Surrogate-model predictions

cubic TmAu(111)/hexagonal Na<sub>3</sub>As(0001) stack; ML-predicted r2SCAN+rVV10 (remark: this method failed a lab check: work of separation); work per unit area to separate the interface into two free surfaces 1.33 J/m2
Fm-3m Ca(100) on Fm-3m ZrO2(110); ML-predicted r2SCAN+rVV10 (remark: this method failed a lab check: work of separation); work per unit area to separate the interface into two free surfaces 1.65 J/m2